Wherever a method is named below, the value is a machine-learned estimate of what it would give, not a calculation or measurement. Some random noise has been added.

Applied to Zr(0001) deposited over S at a coverage of 1/3 ML on bixbyite-type Sc2O3(110) (remark: not checked against measurements), ML-estimated r2SCAN gives the separation energy per unit area (after relaxation, impurity kept on the side that minimizes the energy) as about 1.50 J/m2.
The ML-estimated r2SCAN+rVV10 separation energy per unit area (after relaxation, impurity kept on the side that minimizes the energy) for the Sn(100)/TaSi2(10-11) (C40 structure) interface after the addition of 1.4e15 atoms/cm² of Mn (remark: this method has passed no lab check, and failed one on pairs that react) is 2.8 J/m2.
Next is an interface holding 1.3e15 atoms/cm² of B between Y(0001) and Mo-ended CuAl2-type Mo2B(001) (remark: this method has passed no lab check, and failed one on pairs that react), where ML-estimated r2SCAN+rVV10 puts the relaxed work of separation (impurity left on the energetically preferred surface) at about 5.0 J/m².
With exchange and correlation described by ML-estimated r2SCAN+rVV10, the relaxed work of adhesion for a layer of Re(0001) on a substrate of ZnO(10-10) (wurtzite structure) with a sheet density of 1.3e15 N atoms per cm² sandwiched between them (remark: this method failed a lab check: a work of adhesion's change between two substrates) is about 0.7 J/m².
The ML-estimated r2SCAN relaxed separation work (lower of the values for leaving the impurity on the film or on the substrate) for Mo(110) bonded to SrO-ended cubic perovskite-type SrTiO3(001) with a sheet density of 1.3e15 Mg atoms per cm² in between (remark: not checked against measurements) is 0.8 J/m².
